Estimated by a model fitted to DFT

We ran ML-estimated r²SCAN+rVV10 on fcc Cu (100) deposited on CsCl-type TbZn (110) and found that its work of separation is 2.77 J/m².
We ran ML-estimated r²SCAN+rVV10 on orthorhombic LiC (011) deposited on tetragonal Zr<sub>3</sub>GeO<sub>8</sub> (001) and found that its work of separation is 1.05 J/m².
When tetragonal MnIr (110) deposited on cubic ErNiSb (110) is calculated with ML-estimated r²SCAN+rVV10 (remark: this method failed a lab check: work of separation), the work of separation is 3.16 J/m².
When P63/mmc Ru(10-10) on Fm-3m Co2MnAl(100) is calculated with ML-estimated r²SCAN+rVV10, the work of separation is 5.25 J/m².
When α-GaGeTe (0001) deposited on hexagonal CdS (0001)B is calculated with ML-estimated r²SCAN+rVV10, the work of separation is 0.35 J/m².
We ran ML-estimated r²SCAN+rVV10 on orthorhombic Nb<sub>3</sub>B<sub>4</sub> (001) deposited on orthorhombic V<sub>3</sub>B<sub>4</sub> (110) and found that its work of separation is 4.28 J/m².
We ran ML-estimated r²SCAN+rVV10 on Im-3m Ta(110) on P-3m1 HfSe2(0001) (remark: this method failed a lab check: work of separation) and found that its work of separation is 1.52 J/m².
We ran ML-estimated r²SCAN+rVV10 on P6/mmm MgB2(10-11) on Pm-3m ScRh3(110) and found that its work of separation is 3.88 J/m².
When rock-salt MgO (100) deposited on cubic ScNiBi (110) is calculated with ML-estimated r²SCAN+rVV10, the work of separation is 0.75 J/m².
When P63/mmc NiAs(10-10) on P63/mmc Li3P(0001) is calculated with ML-estimated r²SCAN+rVV10 (remark: this method failed a lab check: work of separation), the work of separation is 1.02 J/m².
We ran ML-estimated r²SCAN+rVV10 on orthorhombic perovskite SrRuO<sub>3</sub> (010) deposited on tetragonal SnO<sub>2</sub> (100) (remark: this method failed a lab check: work of separation) and found that its work of separation is 1.13 J/m².
When Y-ended aluminium diboride-type YB<sub>2</sub> (11−21) covered by Be (0001) is calculated with ML-estimated r²SCAN+rVV10 (remark: this method has passed no lab check, and failed one on pairs that react), the work of separation is 1.71 J/m².
When tetragonal Ta<sub>2</sub>Se (001) deposited on tetragonal CuAu (110) is calculated with ML-estimated r²SCAN+rVV10, the work of separation is 0.91 J/m².
We ran ML-estimated r²SCAN+rVV10 on hexagonal Sr (10-10) deposited on trigonal SrMg<sub>2</sub>N<sub>2</sub> (0001) (remark: this method failed a lab check: work of separation) and found that its work of separation is 0.59 J/m².
We ran ML-estimated r²SCAN+rVV10 on cubic LaNi<sub>2</sub> (100) deposited on tetragonal Ta<sub>2</sub>Se (001) and found that its work of separation is 1.25 J/m².
We ran ML-estimated r²SCAN+rVV10 on orthorhombic CuTe (001) deposited on hexagonal PtSb (10-11) and found that its work of separation is 0.93 J/m².